Estimated by a model fitted to DFT

ML-r2SCAN+rVV10 gives cubic Laves phase MgCu2(100) deposited on hexagonal Hf(10-10) a work of separation of 3.5 J/m².